Estimated by a model fitted to DFT

When As on O's site next to Mo on Al's site in α-Al2O3 [R-3c] is calculated with ML-predicted HSE06 (remark: shallow levels aren't counted), the transition level above valence band (-2/-3) is 7.97 eV.
When a complex of substitutional B on the Hf sublattice and an extra, interstitial Li atom in monoclinic HfO2 is calculated with surrogate HSE06 (remark: shallow levels aren't counted), the (+2/+1) level measured from the valence band maximum is 0.39 eV.
When a Na_Ga substitution next to P replacing a N atom in wurtzite GaN is calculated with ML-HSE06, the binding energy (attraction positive) for Na_Ga(+1) + P_N(+1) + 2 h⁺ → Na_Ga–P_N(+4) is 3.53 eV.
When the Be_i-Li_i pair in silicon is calculated with surrogate HSE06, the binding energy (attraction positive) for Be_i(0) + Li_i(+1) → Be_i–Li_i(+1) is 0.45 eV.
When interstitial Fe immediately neighbouring a single S atom replacing Si in 4H-SiC is calculated with ML-HSE06, the binding energy (positive if they attract) (S_Si(+1) + Fe_i(0) → S_Si–Fe_i(+1)) is 0.82 eV.
When a C_i interstitial beside Fe on the Al site in wurtzite AlN is calculated with ML-HSE06 (remark: shallow levels aren't counted), the thermodynamic charge transition level (+3/+2) from the valence band is 0.63 eV.